Output of a DFT surrogate

BaO5PtY2 (space group No. 127)
functional: ML-r²SCAN shifted to the HSE06 gap+SOC
photovoltaic efficiency limit of a 0.5 μm film from direct optical transitions: 0.4 %

AsAuS2 (space group No. 8)
functional: ML-r²SCAN+rVV10 shifted to the HSE06 gap
photovoltaic efficiency limit of a 0.5 μm film from direct optical transitions: 22.4 %

BS4SbSn (space group No. 4)
functional: ML-r²SCAN+rVV10 shifted to the HSE06 gap
photovoltaic efficiency limit of a 0.5 μm film from direct optical transitions: 10.0 %

Ca3Cl4F4Pb (space group No. 99)
functional: ML-r²SCAN+rVV10 shifted to the HSE06 gap
photovoltaic efficiency limit of a 0.5 μm film from direct optical transitions: 0.0 %

C12H28N12O2 (space group P-1)
functional: ML-r²SCAN+rVV10 shifted to the HSE06 gap
photovoltaic efficiency limit of a 0.5 μm film from direct optical transitions: 0.4 %

AlAs2Na (space group No. 49)
functional: ML-r²SCAN+rVV10 shifted to the HSE06 gap
photovoltaic efficiency limit of a 0.5 μm film from direct optical transitions: 19.9 %

C8H6O5Ti (space group No. 14)
functional: ML-r²SCAN+rVV10 shifted to the HSE06 gap
photovoltaic efficiency limit of a 0.5 μm film from direct optical transitions: 0.5 %

Ca12FFrO26S2Si4 (space group No. 166)
functional: ML-r²SCAN shifted to the HSE06 gap
photovoltaic efficiency limit of a 0.5 μm film from direct optical transitions: 0.0 %

CdNa2O4Th (space group No. 10)
functional: ML-r²SCAN shifted to the HSE06 gap
photovoltaic efficiency limit of a 0.5 μm film from direct optical transitions: 0.1 %

C4Li9O3ReS (space group P212121)
functional: ML-r²SCAN+rVV10 shifted to the HSE06 gap
photovoltaic efficiency limit of a 0.5 μm film from direct optical transitions: 6.2 %

GdGeSbO6 (space group P312)
functional: ML-r²SCAN shifted to the HSE06 gap
photovoltaic efficiency limit of a 0.5 μm film from direct optical transitions: 0.0 %

O12Sc2Se4Sr (space group No. 10)
functional: ML-r²SCAN shifted to the HSE06 gap
photovoltaic efficiency limit of a 0.5 μm film from direct optical transitions: 0.0 %